Compound & Symmetry & Case & Method & Remark & Result \\
\hline
(001) Rh$_6$ZnCu$_5$ surface & #71 & - & ML-r2SCAN & - & r²SCAN adsorption energy of H$_2$O -0.48 eV \\
(10$\bar{1}$1) Hf$_5$In$_3$ surface & #193 & - & ML-r2SCAN & - & workfunction 3.90 eV \\
amorphous SrO-GeO$_2$-P$_2$O$_5$ (21.2 mol% GeO$_2$ and 5.8 mol% P$_2$O$_5$, balance SrO) & - & - & ML-r²SCAN with HSE06's shift & a learned potential made the glass; this method failed a lab check & estimated Tauc-plot optical bandgap 4.66 eV \\
Mg3La2Te & I4/mmm & - & ML-r2SCAN & - & bulk modulus K 41.2 GPa \\
amorphous SrO-Y$_2$O$_3$-SiO$_2$ (23.5 mol% Y$_2$O$_3$ and 3.7 mol% SiO$_2$, balance SrO) & - & - & ML-r2SCAN & a learned potential made the glass & estimated gap with tail states 3.31 eV \\
Ta$_4$HfTiN$_6$ & #12 & - & ML-r2SCAN & - & estimated band gap 0.00 eV \\
CaSnO$_3$/PbZr$_x$Ti$_{1-x}$O$_3$ (x = 0.25) interface (substrate: KTaO$_3$(001)) & - & - & an ML model of a dielectric-dependent hybrid + spin-orbit coupling & this method failed a lab check & conduction band step from CaSnO$_3$ to PbZr$_{0.25}$Ti$_{0.75}$O$_3$ -0.61 eV \\
Lu$_3$Mg & #194 & - & ML-r2SCAN & - & formation energy from the elements 0.01 eV per atom \\
(02$\bar{2}$1) Sr$_2$BiNbO$_6$ surface & #148 & - & ML-r²SCAN+rVV10 & - & E$_{vac}$ − E$_{VBM}$ 4.96 eV \\
BaLaAu$_{10}$ & #25 & diffusion of interstitial barium, path: the easiest & ML-r²SCAN on a learned potential's paths & - & migration barrier 1.04 eV \\
Ni$_3$Sn & #59 & neutral nickel-site vacancy, Ni-rich chemical potentials & ML-r2SCAN & - & E$_f$ 0.51 eV \\
Sn2MnNb2O8 & C2/c & Sn migration by the interstitial mechanism, charge: 2, path: the easiest & ML-HSE06 on a learned potential's paths & - & migration barrier 0.61 eV \\
CaLaCuSe$_3$ & #11 & selenium-site vacancy, defect formation energy minimized over growth conditions & ML-r²SCAN with HSE06 band edges & further charges may be stable & formation energy with the Fermi level at midgap 2.58 eV \\
MgSi$_4$O$_9$ & #188 & hydrogen interstitial defect, defect formation energy minimized over growth conditions & ML-r²SCAN with HSE06 band edges & further charges may be stable & formation energy with the Fermi level at midgap 1.52 eV \\
Fe$_3$IrN & #221 & - & ML-PBEsol & - & electron-phonon resistivity at 300 K 44.1 μΩ cm \\
SrZn2As2O8 & I41cd & at 300 K & ML-r2SCAN & - & isotopically pure lattice thermal conductivity 1.02 W/m·K \\
MnFeBe$_2$ & #225 & - & ML-r2SCAN & - & rigidity modulus 92 GPa \\
amorphous Ge$_5$S$_{44}$Se$_{51}$ & - & - & ML-r²SCAN with HSE06's shift & a learned potential made the glass; this method failed a lab check & estimated Tauc-plot optical bandgap 1.83 eV \\
Ni$_3$IrO$_4$ & #221 & - & ML-r2SCAN & - & bare plasma frequency ω$_{pl}$ 4.17 eV \\
SnSe & Pnma & (210) surface & ML-r²SCAN+rVV10 & - & surface energy σ 0.38 J m⁻² \\
ScNi$_2$Ga/Ge(110) interface & - & - & ML-r²SCAN with HSE06 band edges & this method failed a lab check & n-SBH 0.38 eV \\
CdTe & #216 & silver atom occupying a cadmium lattice site, defect formation energy minimized over growth conditions & ML-r²SCAN+rVV10 with HSE06 band edges & further charges may be stable & formation energy with the Fermi level at midgap 0.27 eV \\
garnet-type Ca$_3$In$_2$Si$_3$O$_{12}$ & - & chromium atom occupying an indium lattice site & ML-r²SCAN with HSE06 band edges & further charges may be stable & trap level E$_t$ − E$_v$ (1-/0) 5.13 eV \\
Ac$_4$Sb$_3$Se & #65 & - & ML-r²SCAN+rVV10 & - & bulk modulus K 57 GPa \\
NaLiSiB3 & P-3m1 & Ge on B's site & ML-HSE06 & further charges may be stable & trap level E$_t$ − E$_v$ (0/1+) 1.43 eV \\
YAgSe2 & P212121 & Fe on Se's site & ML-HSE06 & further charges may be stable & trap level E$_t$ − E$_v$ (1-/0) 1.23 eV \\
Sr3Si2Ag6PbSe12 & I222 & - & ML-HSE06 & - & ε$_∞$ 7.44 \\
amorphous Ge$_{22}$Sb$_{35}$Si$_2$Te$_{41}$ & - & - & ML-r²SCAN+rVV10 & a learned potential made the glass & mass density 5.71 g/cm³ \\
TiS/β-Ga$_2$O$_3$(001) interface & - & - & ML-r²SCAN with HSE06 band edges & this method failed a lab check & n-SBH -0.11 eV \\
(11$\bar{2}$0) Mo$_4$Si$_2$P$_7$ surface & #160 & - & ML-r2SCAN & - & workfunction 4.67 eV \\
Sc$_2$MgGe$_2$ & #127 & - & ML-r2SCAN & - & electron-phonon resistivity at 300 K 31.2 μΩ cm \\
In$_x$Ga$_{1-x}$Sb (x = 0.4375)/AlSb interface (substrate: InAs(110)) & - & - & ML-HSE06 + spin-orbit coupling & this method failed a lab check & valence band step from AlSb to In$_{0.4375}$Ga$_{0.5625}$Sb 0.60 eV \\